| formula | symmetry | method | remark | result |
|---|---|---|---|---|
| Zr2ON2 | C2/m, no. 12 | ML-r2SCAN+rVV10 | - | estimated VBM–CBM gap 2.0 eV |
| amorphous SiO2/HfO2 with an oxide layer of 75% Ba and 25% Be | - | ML-DFT (r2SCAN) | a learned potential made the glass; this method failed a lab check; the HfO2 is largely crystalline | Vth shift -1.16 V |
| V3FeTe6 | P4/n, no. 85 | ML-DFT (r2SCAN) | - | ωp 1.1 eV |
| Hf(0001)–ML PtSe2 interface | - | ML-r2SCAN+rVV10 with HSE06 band edges | this method failed a lab check | ΦBn 1.3 eV |
| Cd7ZnTe8 | F-43m, no. 216 | ML-r2SCAN+rVV10 | - | average linear thermal expansivity at T = 300 K 5 10⁻⁶/K |
| HgZn2In2I6 | P-1, no. 2 | ML-hybrid DFT (HSE06) | - | estimated VBM–CBM gap 2.5 eV |
| amorphous Ga42S45Se13 | - | ML-r2SCAN+D3 | a learned potential made the glass | estimated Eg (without band tails) 2.4 eV |
| amorphous Al65Ba21Si14 oxide | - | ML-r2SCAN+rVV10 | a learned potential made the glass | energy of formation ΔEf -3.2 eV atom⁻¹ |